Estimates for ideal, clean interfaces

Within ML-estimated r2SCAN+rVV10, P-6m2 zirconium monotelluride (10-11)/Fm-3m yttrium dihydride (110) is found to have a work of separation of 1.9 J/m².

Within ML-estimated r2SCAN+rVV10, P63/mmc NiSb(10-11) on C2/c Cu6Sn5(001) is found to have a work of separation of 2.2 J/m².

Within ML-estimated r2SCAN+rVV10, Im-3m sodium(110)/Pm-3m potassium manganese fluoride (111) (remark: this method failed a lab check: work of separation) is found to have a work of separation of 1.2 J/m².

Pnma tin sesquisulfide (001)/P-3m1 calcium iodide (0001) was studied in ML-estimated r2SCAN+rVV10, where its work of separation equals 0.2 J/m².

Within ML-estimated r2SCAN+rVV10, Pm-3m YB6(111) on P42/mnm MoO2(101) is found to have a work of separation of 2.6 J/m².

R-3m KSmS2(10-14)/F-43m zinc telluride (110) was studied in ML-estimated r2SCAN+rVV10, where its work of separation equals 0.4 J/m².

F-43m aluminum arsenide (100)/I4/mmm Ca2ZnN2(001) was studied in ML-estimated r2SCAN+rVV10, where its work of separation equals 1.5 J/m².

Fd-3m ZnGa2O4(100) on R-3m KSmS2(10-14) was studied in ML-estimated r2SCAN+rVV10, where its work of separation equals 1.2 J/m².

Within ML-estimated r2SCAN+rVV10, Pm-3m PrHg(110)/I41md niobium arsenide (001) is found to have a work of separation of 2.8 J/m².

Cmcm CaTi2O4(001) on I4/mcm V5Si3(100) was studied in ML-estimated r2SCAN+rVV10, where its work of separation equals 2.5 J/m².

P6222 niobium digermanide (0001)/P4/mmm titanium aluminide (101) was studied in ML-estimated r2SCAN+rVV10, where its work of separation equals 3.9 J/m².

Within ML-estimated r2SCAN+rVV10, Cmcm zirconium disilicide (010)/Pnma cobalt monoboride (001) is found to have a work of separation of 4.2 J/m².

Fm-3m sodium bromide (100)/R-3m cuprous ferrite (01-12) was studied in ML-estimated r2SCAN+rVV10, where its work of separation equals 0.4 J/m².

I-42d copper indium telluride (110)/Pm-3m cesium bromide (110) was studied in ML-estimated r2SCAN+rVV10, where its work of separation equals 0.3 J/m².

Pmmn TaNi3(010)/P6/mmm YGa2(10-11) was studied in ML-estimated r2SCAN+rVV10, where its work of separation equals 3.6 J/m².

Within ML-estimated r2SCAN+rVV10, P21/m Pt6Si5(001)/P4/mmm TaRu(110) is found to have a work of separation of 4.4 J/m².